Compound & Symmetry & Functional & ħω_p,min [eV] \\
\hline
ScMo10 & C2/m, No. 12 & ML-DFT-r2SCAN & 4.89 \\